amorphous Si64Zr23Co13 oxide was studied in ML-r2SCAN with HSE06's shift (remark: a learned potential made the glass; this method failed a lab check), where its predicted Tauc gap equals 5.3 eV. (B2O3)0.293(SiO2)0.571(Al2O3)0.136 glass was studied in ML-r2SCAN with HSE06's shift (remark: a learned potential made the glass; this method failed a lab check), where its predicted Tauc gap equals 7.4 eV. Within ML-r2SCAN with HSE06's shift, amorphous Si83Ni17 oxynitride with 54% N (remark: a learned potential made the glass; this method failed a lab check) is found to have a predicted Tauc gap of 4.0 eV. Within ML-r2SCAN with HSE06's shift, Nb0.85Si0.15O0.97N0.97 glass (remark: a learned potential made the glass; this method failed a lab check) is found to have a predicted Tauc gap of 3.0 eV. Within ML-r2SCAN with HSE06's shift, amorphous Ti42Co38Y20 oxide (remark: a learned potential made the glass; this method failed a lab check) is found to have a predicted Tauc gap of 4.0 eV. Within ML-r2SCAN with HSE06's shift, amorphous B63Si17Cs13Al7 oxide (remark: a learned potential made the glass; this method failed a lab check) is found to have a predicted Tauc gap of 7.2 eV. Within ML-r2SCAN with HSE06's shift, Ge41As40Te19 glass (remark: a learned potential made the glass; this method failed a lab check) is found to have a predicted Tauc gap of 0.4 eV. As35Te45Se20 glass was studied in ML-r2SCAN with HSE06's shift (remark: a learned potential made the glass; this method failed a lab check), where its predicted Tauc gap equals 0.8 eV.